* Sr2As6O11 [P1]: ML-DFT-HSE06 ε_inf 3.40
* Tb3MgPS7 [P63]: ML-DFT-HSE06 ε_inf 6.25
* K2Li4CoSbAs3 [P-1]: ML-DFT-r2SCAN high-frequency dielectric constant ε_∞ (r2SCAN) 8.8
* Y2HfN2Se2 [I4/mmm]: ML-DFT-HSE06 ε_inf 7.72
* Mg2InCr3S8 [R-3m]: ML-DFT-HSE06 ε_inf 6.32
* BaIn2O4 [P21/c]: ML-DFT-r2SCAN ε_inf 4.38
* GdSc3Te4O14 [Fd-3m]: ML-r2SCANh ε_inf 5.03
* CsAu3S2 [P-3m1]: ML-r2SCAN and r2SCAN+rVV10 ε_inf 5.50
* EuHg3B4SO11 [P-1]: ML-DFT-r2SCAN high-frequency dielectric constant ε_∞ (r2SCAN) 4.33
* Sr2Si(CO2)4 [I-42m]: ML-r2SCANh ε_inf 2.57
* Cs2Ca3U2Br14 [P1]: ML-DFT-HSE06 ε_inf 3.01
* PbTi2O6 [C2/m]: ML-DFT-r2SCAN high-frequency dielectric constant ε_∞ (r2SCAN) 6.49